Ti5Sn3B in P63/mcm, No. 193 was studied in ML-r2SCAN meta-GGA, where its shear modulus equals 86 GPa.